Surrogate-model predictions

hexagonal Zr₅Ge₃(10-10) on top of tetragonal Cr₅B₃(101) | ML-predicted r2SCAN+rVV10 | interface separation energy: 4.36 J/m^2
hexagonal Ru(10-10) on top of L12 ThRh₃(100) | ML-predicted r2SCAN+rVV10 | interface separation energy: 4.99 J/m^2
hexagonal Ti(10-10) on top of rhombohedral Sb₂Te₂Se(0001) | ML-predicted r2SCAN+rVV10 (remark: this method failed a lab check: work of separation) | interface separation energy: 2.73 J/m^2
orthorhombic CaSO₄(001) on top of rhombohedral Cs₂O(0001) | ML-predicted r2SCAN+rVV10 | interface separation energy: 0.31 J/m^2
cubic TaN(100) on top of orthorhombic BaBr₂(100) | ML-predicted r2SCAN+rVV10 (remark: this method failed a lab check: work of separation) | interface separation energy: 0.51 J/m^2
monoclinic Ir₄Si₅(001) on top of tetragonal ZrSiSe(001) | ML-predicted r2SCAN+rVV10 | interface separation energy: 0.83 J/m^2
C15 ZrW₂(110) on top of monoclinic SrGa₄O₇(001) | ML-predicted r2SCAN+rVV10 (remark: this method failed a lab check: work of separation) | interface separation energy: 2.71 J/m^2
Fm-3m SrO(100) on P21/m ZrSe3(101) | ML-predicted r2SCAN+rVV10 | interface separation energy: 0.42 J/m^2